The numbers that follow are not calculations or measurements: all are machine-learned estimates of what the specified method would give. Some random noise has been added.

For one N atom in place of a host Si atom at the interface of amorphous SnO2 on Si(001) (remark: an idealized interface; a learned potential made the glass), the interface segregation energy (lowest-energy interface site minus semiconductor bulk site) expected from estimated r2SCAN is -1.8 eV.
Modelling interstitial O next to a single Ni atom replacing B in BAs with estimated HSE06, one finds that the binding energy (neutral pair relative to its separate neutral parts, positive if bound) is 0.4 eV.
Evaluating the binding energy (cost of moving the two defects far apart, all species neutral) for an adsorbed Mo atom in the first coordination shell of the Si-on-Mo substitution in monolayer MoSe2 with estimated HSE06 gives 3.4 eV.
For the Pt(111)/LaInO3(001) (orthorhombic perovskite structure) stack with 0.79 ML of Cr between the layers (remark: this method failed a lab check: a work of adhesion's change between two substrates), we find the estimated r2SCAN+rVV10 relaxed separation work (lower of the values for leaving the impurity on the film or on the substrate) to be 2.93 J/m².
The estimated HSE06 number for the binding energy (drop in energy from two distant neutral defects to one neutral pair) of one Ru atom in an interstitial position in the first coordination shell of the Sc_Ge substitutional defect in SiGe is about 2.23 eV.
The estimated HSE06 value of the pairwise binding energy for substitutional Sr on the Si site directly beside the Na interstitial in silicon (remark: all defects neutral) is 2.4 eV.
For a system consisting of one Bi atom in place of a host F atom with the Cd_Ca substitutional defect as its nearest neighbour in fluorite CaF2 (remark: all defects neutral), the estimated HSE06 defect-pair binding energy is 1.60 eV.
The table lists the estimated r2SCAN+rVV10 relaxed separation work for Na(110)/TiO2-ended cubic perovskite-type SrTiO3(001) with 1.3e15 Si atoms per square centimetre between film and substrate (remark: this method failed a lab check: a work of adhesion's change between two substrates) as 0.9 J/m².
For the interface between Cu(001) and VN(110) (rock salt structure) containing B impurities at 5.6e14 cm⁻² (remark: not checked against measurements), estimated r2SCAN gives the relaxed work of separation (impurity left on the energetically preferred surface) as 2.2 J/m².
In the estimated HSE06 description of the defect in germanium made by adding one Fe atom in an interstitial position to a monovacancy with three Se substituted in its first shell, the interstitial binding energy (relative to the existing neutral cluster and a distant neutral interstitial, positive if bound) is 1.63 eV.
As for the Ta(110)-on-BaO-ended cubic perovskite-type BaTiO3(001) interface carrying Cl at a dose of 8.4e14 cm^-2 (remark: not checked against measurements), the separation energy per unit area (after relaxation, impurity kept on the side that minimizes the energy) with estimated r2SCAN comes out at about 0.3 J/m².
